Estimated by a model fitted to DFT

When the nearest-neighbour configuration of Hf on the Zr sublattice and Ca at a site normally held by Zr in baddeleyite (ZrO2) is calculated with ML-estimated HSE06, the energy lowering upon pairing, Ca_Zr(0) + Hf_Zr(0) → Ca_Zr–Hf_Zr(0) is 0.02 eV.
When the Pd-on-C substitution immediately neighbouring N at an interstitial site in 4H-SiC (P63mc) is calculated with estimated HSE06, the stabilization energy of the pair in Pd_C(+1) + N_i(+1) → Pd_C–N_i(+2) is 1.11 eV.
When In substituting Hf and migrating via a Hf vacancy with charge -5 in HfO2 (P21/c) (monoclinic) is calculated with surrogate HSE06, the kinetic barrier to long-range diffusion is 2.36 eV.
We ran ML-estimated HSE06 on a complex of a calcium atom occupying a tin site and molybdenum on the tin site in rutile SnO2 (remark: shallow levels aren't counted) and found that its position of the +2/+1 level above the VBM is 0.07 eV.